ML estimates for possibly hypothetical materials (not first-principles results)

Ni<sub>3</sub>Cu<sub>3</sub>TiZr (Cmmm, orthorhombic) by ML-r2SCAN => wavelength at the reflectance minimum 556 nm
In<sub>3</sub>SbTe<sub>3</sub>O<sub>9</sub> (P2<sub>1</sub>, monoclinic) by ML-r2SCAN => Pugh's ratio B/G 2.0
V<sub>2</sub>Pb<sub>2</sub>BaO<sub>8</sub> (R-3m, rhombohedral), (0001) surface by ML-r2SCAN => predicted surface electronic gap 3.6 eV
TiZr<sub>2</sub>HfSi<sub>4</sub>O<sub>16</sub> (I-4m2, tetragonal) by ML-r2SCAN => electron mass m* in the basal (ab) plane 6 m₀